ML estimates for known or invented materials (not simulated directly)

When the hexagonal NbN (101̄0)/NaInSe₂ (101̄4) interface is calculated with ML-r2SCAN+rVV10, the shortest nearest-neighbor distance across the interface is 2.5 Å.
We ran ML-r2SCAN+rVV10 on P42/mnm SnO2(110) on Fm-3m HfC(100) and found that its shortest nearest-neighbor distance across the interface is 2.1 Å.